# Values estimated by a neural network

Within ML-r²SCAN+rVV10, LiMn2Ni(100) (No. 139) is found to have a work function φ of 3.71 eV. Va_{Cs}⁰ in Cs2Cd3TeS3 (No. 33) (Cs-rich regime) was studied in ML-DFT-r2SCAN, where its formation enthalpy equals 3.57 eV.